These calculated values have been blurred a little, so none is exact

At the approximate HSE06 level, Si in place of one Hf atom next to substitutional Si on the Hf sublattice in ferroelectric orthorhombic HfO2 (remark: the host may rearrange around Si_Hf–Si_Hf(+2)) shows a binding energy of the +2 complex of 1.38 eV.